# Learned estimates of DFT results for real and hypothetical materials

[ML-r2SCAN] Cr solute in hcp Co at 450 K: ΔG_seg (bulk → GB) = -0.19 eV
[ML-r2SCAN] Sb solute in Co at 400 K: ΔG_seg (bulk → GB) = -0.70 eV
[ML-r2SCAN] Cr in Ni at 900 K: ΔG_seg (bulk → GB) = -0.18 eV
[ML-r2SCAN] Tl in Cu at 750 K: ΔG_seg (bulk → GB) = -0.73 eV